Surrogate-model predictions

crystal  theory  remark  interface separation energy [J m-2]
Al(111) deposited on Zn2PN3(100)  ML-r²SCAN+rVV10  this method failed a lab check: work of separation  1.69
Pm(0001) deposited on WB(112)  ML-r²SCAN+rVV10  -  3.49